Estimates, from a fitted model

# ML-estimated fundamental gap [electronvolts]; ML-estimated formation enthalpy [eV/atom]
CaNa2Ge2O6: 4.83, -2.3
Sr2CBr2N2: 4.66, -1.6
Mg5Tl3O9F: 2.84, -2.1
NaGa3S5: 3.52, -1.0
RbCd2GaSe4: 2.16, -0.9
Li0.8Zn0.2W1.8B0.2N3: 1.49, -0.63
La1.4Ti0.6O2.28N0.66: 2.21, -3.2
CsCdBr2Cl: 4.26, -1.6